Estimated by a model fitted to DFT

Q: What does ML-estimated HSE give for the chlorine interstitial paired with the manganese interstitial in elemental silicon-I?
A: The association energy for neutral pair from neutral constituents (energy released on pairing) is 1.31 eV.

Q: What does ML-predicted HSE give for a substitutional carbon impurity at the boron site paired with the chlorine interstitial in h-boron nitride in P6_3/mmc (remark: shallow levels aren't counted)?
A: The (+1/0) defect level above the top of the valence band is 2.03 eV.

Task: estimate the ML-predicted r²SCAN result for V_N-mediated Mn_N diffusion in WC-type tantalum(III) nitride in P-6m2.
Answer: migration barrier 4.42 eV

Task: estimate the surrogate HSE result for Al on Ga's site next to Zn on Ga's site in CuAu-I ordered InGaAs2 in P-4m2 (an ordered alloy).
Answer: association energy for (Al_Ga-Zn_Ga)^{-1} formed from Al_Ga^{0} + Zn_Ga^{-1} (energy released on pairing) -0.02 eV

Task: estimate the estimated r²SCAN result for ruthenium diffusing interstitially in garnet Y3Al5O12 in Ia-3d (q = +2).
Answer: migration barrier 1.53 eV

Q: What does ML-predicted HSE give for Mo migration by the interstitial mechanism in SrTiO3 in I4/mcm (tetragonal, charge +4)?
A: The migration barrier is 2.41 eV.

Q: What does ML-predicted HSE give for a substitutional tungsten impurity at the hafnium site paired with the hafnium self-interstitial in ferroelectric orthorhombic hafnium(IV) oxide (remark: shallow levels aren't counted)?
A: The (+3/+2) defect level above the top of the valence band is 3.64 eV.

Q: What does ML-HSE give for Cl on O's site next to a vacancy of Ti in anatase TiO2 in I41/amd?
A: The association energy for (Cl_O-V_Ti)^{+3} formed from Cl_O^{+3} + V_Ti^{0} (energy released on pairing) is 2.38 eV.

Task: estimate the ML-estimated HSE result for a substitutional cadmium impurity at the silicon site paired with a substitutional scandium impurity at the silicon site in 4H-carborundum (remark: shallow levels aren't counted).
Answer: (-1/-2) defect level above the top of the valence band 1.05 eV

Task: estimate the ML-r²SCAN result for V_Zr-mediated Fe_Zr diffusion in monoclinic zirconium(IV) oxide in P2_1/c (q = 0).
Answer: migration barrier 2.98 eV

Q: What does surrogate HSE give for a substitutional boron impurity at the molybdenum site paired with a substitutional germanium impurity at the molybdenum site in 2H-moly disulfide (remark: shallow levels aren't counted)?
A: The (-2/-3) defect level above the top of the valence band is 0.98 eV.

Task: estimate the surrogate HSE result for a substitutional cadmium impurity at the hafnium site paired with a substitutional strontium impurity at the hafnium site in ordered Hf0.5Zr0.5O2 in Pc (alloy with ordered site occupancy) (remark: shallow levels aren't counted).
Answer: (-2/-4) defect level above the top of the valence band 1.83 eV

Task: estimate the ML-estimated HSE result for a substitutional calcium impurity at the zinc site paired with a substitutional indium impurity at the zinc site in B4 zinc monoxide.
Answer: association energy for Fermi level at the conduction band minimum (energy released on pairing) 0.01 eV

Task: estimate the surrogate HSE result for a substitutional bromine impurity at the oxygen site paired with the oxygen self-interstitial in alpha-aluminum(III) oxide in R-3c (remark: shallow levels aren't counted).
Answer: (+3/+2) defect level above the top of the valence band 0.34 eV

Q: What does ML-estimated HSE give for a substitutional boron impurity at the silicon site paired with a substitutional copper impurity at the silicon site in zincblende Si0.5Ge0.5 in F-43m (alloy with ordered site occupancy) (remark: shallow levels aren't counted)?
A: The (-2/-3) defect level below the bottom of the conduction band is 0.22 eV.

Q: What does surrogate r²SCAN give for V_Zn-mediated P_Zn diffusion in zincblende zinc monoselenide in F-43m (q = -1)?
A: The migration barrier is 1.91 eV.

Task: estimate the ML-HSE result for the beryllium interstitial paired with the iron interstitial in cubic yttrium sesquioxide in Ia-3.
Answer: association energy for neutral pair from neutral constituents (energy released on pairing) 0.37 eV

Q: What does surrogate HSE give for a substitutional calcium impurity at the zirconium site paired with a substitutional yttrium impurity at the zirconium site in zircon-type ZrSiO4?
A: The association energy for Fermi level in the middle of the gap (energy released on pairing) is -0.59 eV.

Task: estimate the estimated HSE result for Be on Ga's site next to Fe on Ga's site in zinc-blende GaAs in F-43m (remark: shallow levels aren't counted).
Answer: (-1/-2) defect level above the top of the valence band 0.8 eV

Q: What does ML-predicted HSE give for a substitutional boron impurity at the silicon site paired with a substitutional molybdenum impurity at the silicon site in zircon-type hafnium(IV) silicate (remark: shallow levels aren't counted)?
A: The (-1/-2) defect level above the top of the valence band is 5.98 eV.

Task: estimate the ML-predicted HSE result for a substitutional silicon impurity at the calcium site paired with the fluorine self-interstitial in CaF2 (calcium difluoride) in Fm-3m (remark: shallow levels aren't counted).
Answer: (-1/-3) defect level above the top of the valence band 9.01 eV

Task: estimate the ML-predicted HSE result for a substitutional iron impurity at the aluminum site paired with a substitutional oxygen impurity at the arsenic site in cubic aluminium arsenide.
Answer: association energy for (Fe_Al-O_As)^{-2} formed from Fe_Al^{-1} + O_As^{-1} (energy released on pairing) 0.32 eV

Q: What does estimated HSE give for a vanadium substitutional paired with the nitrogen interstitial in diamond (carbon) (remark: shallow levels aren't counted)?
A: The (+2/+1) defect level above the top of the valence band is 0.23 eV.

Q: What does ML-predicted HSE give for a substitutional zinc impurity at the lanthanum site paired with the fluorine interstitial in hexagonal lanthanum sesquioxide in P-3m1 (remark: shallow levels aren't counted)?
A: The (-2/-4) defect level above the top of the valence band is 4.93 eV.